Estimates for ideal, clean interfaces

Calculations on LaOS(201) [Cmce]/As2SO6(001) [P21212] with surrogate r2SCAN+rVV10 yield an interfacial work of separation of 0.49 J/m^2.
Calculations on ZrOS(110) [P213]/LiF(100) [Fm-3m] with surrogate r2SCAN+rVV10 yield an interfacial work of separation of 0.59 J/m^2.
Calculations on Immm Nb3B4(001) on P-4m2 InGaAs2(100) [zincblende (110)] with surrogate r2SCAN+rVV10 (remark: this method failed a lab check: work of separation) yield an interfacial work of separation of 2.63 J/m^2.
With surrogate r2SCAN+rVV10, we obtain for TaN(100) [Fm-3m]/SnTe(110) [Fm-3m] (remark: this method failed a lab check: work of separation) an interfacial work of separation of 1.12 J/m^2.
With surrogate r2SCAN+rVV10, we obtain for Co2Si(100) [Pnma]/TaB(010) [Cmcm] an interfacial work of separation of 6.43 J/m^2.
With surrogate r2SCAN+rVV10, we obtain for Ru4Si3(001) [Pnma]/Al(100) [Fm-3m] an interfacial work of separation of 3.32 J/m^2.
With surrogate r2SCAN+rVV10, we obtain for Pnnm NiSb2(101) on I4/mcm Hf2Si(001) an interfacial work of separation of 3.53 J/m^2.
Calculations on W5Si3(110) [I4/mcm]/Rh(100) [Fm-3m] with surrogate r2SCAN+rVV10 yield an interfacial work of separation of 5.36 J/m^2.
Calculations on HfTe3(001) [P21/m]/La2O2Se(01-11) [P-3m1] with surrogate r2SCAN+rVV10 (remark: this method failed a lab check: work of separation) yield an interfacial work of separation of 0.55 J/m^2.
Calculations on Au(001) in contact with LiAlO2(100) with surrogate r2SCAN+rVV10 (remark: this method failed a lab check: a work of adhesion's change between two substrates) yield an interfacial work of separation of 0.56 J/m^2.
With surrogate r2SCAN+rVV10, we obtain for Fm-3m Au(111) on Pm-3m LaZn(111) an interfacial work of separation of 2.71 J/m^2.
With surrogate r2SCAN+rVV10, we obtain for LaPd3(100) [Pm-3m]/CdF2(110) [Fm-3m] (remark: this method failed a lab check: work of separation) an interfacial work of separation of 2 J/m^2.
With surrogate r2SCAN+rVV10, we obtain for P-6m2 WN(10-10) on F-43m InP(110) (remark: this method failed a lab check: work of separation) an interfacial work of separation of 0.59 J/m^2.
With surrogate r2SCAN+rVV10, we obtain for GdAlO3(110) [Pnma]/MgTiO3(0001) [R-3] an interfacial work of separation of 2.31 J/m^2.
With surrogate r2SCAN+rVV10, we obtain for Fm-3m InTe(111) on Fd-3m TiW(100) [bcc (100)] an interfacial work of separation of 2.54 J/m^2.
With surrogate r2SCAN+rVV10, we obtain for Bi2S3(100) [Pnma]/PtO2(100) [Pnnm] an interfacial work of separation of 1.24 J/m^2.
Calculations on NbAu2(10-10) [P6/mmm]/ScB2(11-20) [P6/mmm] with surrogate r2SCAN+rVV10 yield an interfacial work of separation of 3.99 J/m^2.
With surrogate r2SCAN+rVV10, we obtain for Au(001) in contact with polar orthorhombic hafnia-structured HfO2(110) (remark: this method failed a lab check: a work of adhesion's change between two substrates) an interfacial work of separation of 1.12 J/m^2.
With surrogate r2SCAN+rVV10, we obtain for SrS(100) [Fm-3m]/Ca2PI(0001) [R-3m] an interfacial work of separation of 0.18 J/m^2.
With surrogate r2SCAN+rVV10, we obtain for Ta2N(10-10) [P-31m]/Mo2C(010) [Pbcn] an interfacial work of separation of 7.01 J/m^2.
Calculations on Fd-3m LaRh2(111) on Pm-3m PrMg(100) with surrogate r2SCAN+rVV10 yield an interfacial work of separation of 2.58 J/m^2.
With surrogate r2SCAN+rVV10, we obtain for RuB2(100) [Pmmn]/Zn(0001) [P63/mmc] an interfacial work of separation of 2.26 J/m^2.
With surrogate r2SCAN+rVV10, we obtain for P63/mmc Be(0001) on P6/mmm YCu5(0001) an interfacial work of separation of 3.38 J/m^2.
With surrogate r2SCAN+rVV10, we obtain for Fd-3m LiGa(111) on F-43m BN(111)B (remark: this method failed a lab check: work of separation) an interfacial work of separation of 2.13 J/m^2.
With surrogate r2SCAN+rVV10, we obtain for Pm-3m PrCd(110) on R-3m KLaO2(10-14) (remark: this method failed a lab check: work of separation) an interfacial work of separation of 0.79 J/m^2.
With surrogate r2SCAN+rVV10, we obtain for LuNiSb(110) [F-43m]/BaGeO3(001) [P212121] an interfacial work of separation of 0.97 J/m^2.
Calculations on LaMg(110) [Pm-3m]/Ta2GaC(0001) [P63/mmc] with surrogate r2SCAN+rVV10 yield an interfacial work of separation of 3.07 J/m^2.
Calculations on Ni3P(110) [I-4]/CuInTe2(110) [I-42d] with surrogate r2SCAN+rVV10 (remark: this method failed a lab check: work of separation) yield an interfacial work of separation of 1.24 J/m^2.
With surrogate r2SCAN+rVV10, we obtain for PtIn2(110) [Fm-3m]/La2Pd2O5(100) [P42/m] (remark: this method failed a lab check: work of separation) an interfacial work of separation of 1.06 J/m^2.
Calculations on V2C(111) [Pbcn]/NbPd3(112) [I4/mmm] with surrogate r2SCAN+rVV10 yield an interfacial work of separation of 3.81 J/m^2.
Calculations on Ti3AlC2(0001) [P63/mmc]/6H SiC(0001)A with surrogate r2SCAN+rVV10 (remark: this method failed a lab check: work of separation) yield an interfacial work of separation of 5.19 J/m^2.
Calculations on I4/mcm Ta5Si3(110) on Pbcn W2C(010) with surrogate r2SCAN+rVV10 yield an interfacial work of separation of 6.2 J/m^2.